None of the values below was calculated or measured; each is a machine-learned estimate of what the named method would yield. Some random noise has been added.

Property: pairwise binding energy; system: P at a site normally held by Si as a nearest neighbour of the Zn-on-Si substitution in Si3N4 (remark: all defects neutral); ML-HSE06 value: about 5.4 eV.
Entry for the nearest-neighbour configuration of an extra Ni atom between lattice sites and the Sb_O substitutional defect in hexagonal La2O3: ML-HSE06 neutral-pair binding energy (positive when the pair is more stable than its separate neutral parts) = 3.61 eV.
Here the binding energy (neutral pair relative to its separate neutral parts, positive if bound) for a complex of O on the As sublattice and an extra H atom between lattice sites at nearest-neighbour separation in AlAs (F-43m) is given by ML-HSE06 as 1.8 eV.
Property: neutral-pair binding energy (positive when the pair is more stable than its separate neutral parts); system: a single Cu interstitial paired with Br at a site normally held by Te at nearest-neighbour distance in ZnTe (F-43m); ML-HSE06 value: about 0.21 eV.
When bixbyite In2O3 with Al occupying one In site sitting right next to a single As atom replacing O is treated with ML-HSE06, the neutral-pair binding energy (positive when the pair is more stable than its separate neutral parts) is 0.28 eV.
Q: What is the ML-HSE06 binding energy (drop in energy from two distant neutral defects to one neutral pair) for the Bi-on-Mo substitution directly beside a single Zn adatom in monolayer MoSe2? A: 2.10 eV.
For Si substituting for Sc immediately neighbouring the vanadium interstitial in bixbyite Sc2O3, ML-HSE06 gives the complex binding energy (sum of the two neutral formation energies minus that of the neutral pair) as 0.6 eV.
The pair binding strength (energy by which the neutral pair lies below its separate neutral constituents) for a single O vacancy directly beside a single Cr atom replacing Ti in rutile TiO2, according to ML-HSE06, is 2.0 eV.
This section concerns GaAs containing interstitial B and an interstitial O atom as nearest neighbours, whose binding energy (neutral pair relative to its separate neutral parts, positive if bound) in ML-HSE06 is about 3.0 eV.
Within ML-HSE06, the defect-defect binding energy for one H atom in place of a host Se atom immediately neighbouring an adsorbed Co atom in monolayer WSe2 (remark: all defects neutral) comes to 1.9 eV.
ML-HSE06 puts the neutral binding energy (referenced to the two isolated neutral defects, positive if pairing is favoured) for one S atom in place of a host O atom and C substituting for O on neighbouring sites in HfO2 (Pca21) at 1.4 eV.
The neutral-state binding energy that ML-HSE06 assigns to the nearest-neighbour configuration of interstitial Mn and an interstitial Mo atom in In2O3 (Ia-3) is 1.9 eV.
